Wherever a method is named below, the value is a machine-learned estimate of what it would give, not a calculation or measurement. Some random noise has been added.

The table lists the surrogate hybrid DFT (HSE06) Eb (energy released on pairing) for neutral defects for P on Y's site next to interstitial Zn in cubic Y2O3 (Ia-3) as 2.9 eV.
The surrogate hybrid DFT (HSE06) data give the binding energy (positive if they attract) (between neutral defects) for the arsenic vacancy next to a substitutional molybdenum impurity at the aluminum site in B3 aluminium arsenide as about 0.9 eV.
Evaluating the binding energy (positive if they attract) (between neutral defects) for a carbon interstitial defect complexed with zirconium replacing strontium in tetragonal SrTiO₃ with surrogate hybrid DFT (HSE06) gives 3.6 eV.
When interstitial Co next to interstitial Ti in rutile GeO2 (P42/mnm) is treated with surrogate hybrid DFT (HSE06), the binding energy (energy released on pairing) for neutral defects is about 0.3 eV.
Here the binding energy (positive if they attract) (between neutral defects) for the Nb_i-Ni_i complex in hafnon (HfSiO4) is given by surrogate hybrid DFT (HSE06) as 1.26 eV.
The surrogate hybrid DFT (HSE06) functional places the binding energy Eb for neutral pair from neutral constituents (isolated defects minus complex) for the complex formed by a beryllium atom occupying a zirconium lattice site and a carbon interstitial defect (Be_{Zr}–C_{i}) in zircon (ZrSiO4) at 5.0 eV.
[surrogate hybrid DFT (HSE06)] The E_bind (positive if bound) for neutral pair from neutral constituents for carbon at an interstitial site adjacent to carbon at an interstitial site in GaAs (gallium arsenide) is 3.69 eV.
Note that the surrogate hybrid DFT (HSE06) binding energy (positive if they attract) (between neutral defects) for Re on Ga's site next to vanadium on Ga's site in CuAu-I ordered InGaAs2 (P-4m2, an ordered alloy) is about 0.4 eV.
For the P_{O}–Hf_{i} pair in rutile (titanium dioxide), the complex binding energy (positive if bound) for neutral defects at the surrogate hybrid DFT (HSE06) level of theory is 1.3 eV.
The entry for the complex formed by a Pt interstitial defect and a Sc interstitial defect in CdTe records the surrogate hybrid DFT (HSE06) binding energy (positive means attraction) for neutral pair from neutral constituents as 1.7 eV.
The surrogate hybrid DFT (HSE06) complex binding energy (positive if bound) for neutral defects for the Br_O-Mo_Be complex in bromellite (BeO) is about -0.14 eV.
Note on the Cr_i-Sb_Te complex in zinc blende ZnTe: E_bind (isolated defects minus complex) for neutral defects with surrogate hybrid DFT (HSE06) is about 1.93 eV.
In the surrogate hybrid DFT (HSE06) description of a defect pair in 1L tungsten disulfide with substitutional Cu on the W site next to an extra H atom on the monolayer, the binding energy (energy released when two neutral defects form a neutral pair) is 2.10 eV.
Our surrogate hybrid DFT (HSE06) estimate of the E<sub>bind</sub> for neutral defects (energy cost of separating the pair) for a nearest-neighbor Zn<sub>i</sub>–Cl<sub>As</sub> pair in aluminum arsenide is 0.42 eV.
Surrogate hybrid DFT (HSE06) | a fluorine–arsenic defect pair (Fᵢ–As_P) in zinc-blende indium monophosphide | Eb (positive = bound) for neutral defects | 0.7 eV
We consider the zirconium–copper complex (Zr(i)–Cu(La)) in A-lanthanum(III) oxide, for which the surrogate hybrid DFT (HSE06) binding energy (energy released on pairing) for neutral pair from neutral constituents is about 6.88 eV.
